Source of all values: a machine-learned model estimating the named method's output, not calculations or measurements. Some random noise has been added.

[surrogate HSE06 hybrid DFT] The pairing energy (positive = bound) for neutral defects for a Sr–S defect pair (Sr$_{In}$–S$_{O}$) in indium gallium zinc oxide (InGaZnO$_{4}$) (P2/m, compositionally ordered alloy) is 0.4 eV.
The surrogate HSE06 hybrid DFT prediction for the complex binding energy for neutral pair from neutral constituents (> 0 is attractive) of a Hf-site vacancy next to a Ge-for-Zr substitution (V_Hf–Ge_Zr) in HZO (Pc, no. 7, ordered alloy structure) is -0.2 eV.
Surrogate r2SCAN meta-GGA puts the segregation energy (final minus initial energy as the dopant leaves the semiconductor interior for the best interface site) for a substitutional Ga atom at the boundary between SiGe(001) and a film of ScSi (remark: an idealized interface) at about -0.78 eV.
Our surrogate HSE06 hybrid DFT estimate of the E_bind (neutral pair from neutral constituents, positive = bound) for the hydrogen-lithium pair (H_i–Li_i) in C-type Sc2O3 is 0.3 eV.
The surrogate r2SCAN meta-GGA data give the interface segregation energy (referenced to the dopant inside the semiconductor, negative if the best interface site attracts it) for the Nb interstitial at the RhO2/SiGe(001) interface (remark: an idealized interface) as -3.6 eV.
Evaluating the relaxed interfacial work of separation for Ag(001) on C40-type TaSi2(11-21) with a sheet density of 1.2e15 H atoms per cm² trapped beneath the film (remark: not checked against measurements) with surrogate r2SCAN meta-GGA gives 0.8 J m-2.
According to surrogate HSE06 hybrid DFT, the association energy for neutral defects (energy cost of separating the pair) for interstitial Na next to interstitial Pd in rhombohedral LaAlO3 (R-3c) equals about 1.64 eV.
For the E_bind for neutral defects (> 0 is attractive) for interstitial Li next to interstitial Zn in anatase TiO2 (I41/amd), the surrogate HSE06 hybrid DFT value is 0.8 eV.
Here the binding energy for neutral defects (positive means attraction) for a complex of Zr on a lattice site and Ti at an interstitial site in diamond-cubic germanium (Fd-3m) is given by surrogate HSE06 hybrid DFT as about 1.9 eV.
Q: What is the surrogate HSE06 hybrid DFT complex binding energy (neutral defects, positive means attraction) for a Br-on-Ge substitution next to a C-on-Ge substitution in zinc-blende Si<sub>0.5</sub>Ge<sub>0.5</sub> (ordered alloy)? A: 0.93 eV.
For the binding energy of the complex (neutral defects, isolated defects minus complex) of S_O–v_O in cubic Sc2O3 (Ia-3, #206), surrogate HSE06 hybrid DFT yields about 0.11 eV.
[surrogate r2SCAN meta-GGA] The relaxed adhesion energy (work per area to split the interface, minimized over which surface keeps the impurity) for Ag(001) in contact with molybdenum disilicide-type WSi2(001) across an interface containing Mg at 0.18 monolayer coverage (remark: not checked against measurements) is 1.8 J m-2.
Using surrogate r2SCAN meta-GGA, we find that the relaxed work of separation for a layer of La(001) on a substrate of B-terminated aluminium diboride-type TiB2(0001) with B at 5.3 atoms per nm² sandwiched between them (remark: not checked against measurements) is 3.3 J m-2.
For the Au(111)/rhombohedral trifluoride-type AlF3(01-12) stack with N at 4.2 atoms per nm² between the layers (remark: this method failed a lab check: a work of adhesion's change between two substrates), the surrogate r2SCAN+rVV10 relaxed adhesion energy (work per area to split the interface, minimized over which surface keeps the impurity) is 0.6 J m-2.
With the surrogate HSE06 hybrid DFT functional, the binding energy (positive if they attract) (between neutral defects) for the Au–Cl complex (Au(Si)–Cl(i)) in Si-I works out to 1.1 eV.
Method: surrogate r2SCAN meta-GGA; property: interface segregation energy; structure: a single N atom replacing Si at the plane of contact between ScZn12 (relaxed from COD 1527690) and Si(111) (remark: an idealized interface); value: -1.9 eV.
